Estimates for ideal, clean interfaces

With ML-estimated r2SCAN+rVV10, we obtain for a hexagonal TlInS₂(0001)/ε-GaSe(0001) junction a work of separation W_sep of 0.21 J/m2. With ML-estimated r2SCAN+rVV10, we obtain for a pyrite-type PdSb₂(100)/hexagonal Hf₂S(101̄2) junction a work of separation W_sep of 2.53 J/m2.